The numbers that follow are not calculations or measurements: all are machine-learned estimates of what the specified method would give. Some random noise has been added.

For a system consisting of Cr at an interstitial site at the Ge(110) face beneath a layer of Zr5Si3 (remark: an idealized interface), the ML-predicted r2SCAN segregation energy (energy change on moving the dopant from inside the semiconductor to its most stable interface site) is -2.8 eV.
If you need the relaxed film-substrate work of separation for the Ag(111)/Ta-ended aluminium diboride-type TaB2(0001) interface after the addition of Cl at a dose of 1.0e15 cm^-2 (remark: this method has passed no lab check, and failed one on pairs that react), ML-predicted r2SCAN+rVV10 gives about 0.5 J/m².
ML-predicted r2SCAN dopant segregation energy for an interstitial Na atom at the interface of ScAl3 on SiGe(001) (remark: an idealized interface): -2.0 eV.
The predicted segregation energy (negative when the best interface site is more stable than a site inside the semiconductor) for an interstitial C atom at an interface site in the NbSi2/SiGe(110) stack (remark: an idealized interface), using ML-predicted r2SCAN, is about -1.4 eV.
If ML-predicted HSE06 is used for the vacancy-centred ZnB3V cluster in silicon, the resulting total neutral-cluster binding energy is 3.5 eV.
With exchange and correlation described by ML-predicted r2SCAN+rVV10, the relaxed separation energy per unit area for the interface between CoAl(110) and MoB2(10-14) (rhombohedral MoB2 structure) containing 10.0 atoms of Cl per square nanometre (remark: this method has passed no lab check, and failed one on pairs that react) is 1.0 J/m2.
We report the ML-predicted HSE06 neutral complex binding energy for the Cr_Ge substitutional defect with an extra Co atom between lattice sites as its nearest neighbour in SiGe, ordered as zinc blende (the real alloy is random) as 2.3 eV.
Q: What is the ML-predicted r2SCAN relaxed separation work (lower of the values for leaving the impurity on the film or on the substrate) for Al-ended Ti2AlN(0001) (211 MAX structure) covered first with Cl at 0.86 monolayer coverage and then with TiAl(101) (remark: not checked against measurements)? A: about 0.6 J/m2.
Question: For a complex of an interstitial Mo atom and an extra W atom between lattice sites at nearest-neighbour separation in quartz-type GeO2, what is the neutral-pair binding energy (positive when the pair is more stable than its separate neutral parts) in ML-predicted HSE06? Answer: about 1.1 eV.
The value we adopt for the ML-predicted HSE06 binding energy of substitutional Sn on the Sc site with the O vacancy as its nearest neighbour in bixbyite Sc2O3 (remark: all defects neutral) is 0.9 eV.
Note on the 1NN complex of the Ru_Ge substitutional defect with interstitial Cr in SiGe (F-43m): neutral binding energy (referenced to the two isolated neutral defects, positive if pairing is favoured) with ML-predicted HSE06 is 1.46 eV.
The ML-predicted HSE06 data give the neutral binding energy (referenced to the two isolated neutral defects, positive if pairing is favoured) for the nearest-neighbour configuration of one Au atom in an interstitial position and substitutional Zn on the Ge site in SiGe, ordered as zinc blende (the real alloy is random) as 1.3 eV.
Question: For one Ru atom in an interstitial position taken up by the O monovacancy in GeO2 (P42/mnm) (remark: all defects neutral), what is the pairwise binding energy in ML-predicted HSE06? Answer: 3.3 eV.
Result for substitutional As on the Si site at the plane of contact between amorphous In0.9P0.1O1.6 and Si(001) (remark: an idealized interface; a learned potential made the glass), ML-predicted r2SCAN level, minimum segregation energy (interface minus semiconductor interior, at the most favourable site): -0.42 eV.
Next is Si (Fd-3m) with the Zn interstitial sitting right next to substitutional Fe, where ML-predicted HSE06 puts the pair binding energy (neutral charge states, negative if unbound) at about 2.9 eV.
The best-site segregation energy that ML-predicted r2SCAN assigns to the Sc interstitial in the interfacial region of amorphous SnO2/Si(001) (remark: an idealized interface; a learned potential made the glass) is -4.82 eV.
Property: neutral-state binding energy; system: a pair of adjacent defects in SnO (P4/nmm) comprising one C atom in an interstitial position and the Nb-on-Sn substitution; ML-predicted HSE06 value: 2.7 eV.
The ML-predicted r2SCAN functional places the interfacial work of separation (both surfaces relaxed, impurity retained by the one that binds it more strongly) for the Ag(001)/SnO2(110) (rutile structure) interface after the addition of 1/3 ML of F (remark: not checked against measurements) at 1.36 J/m².
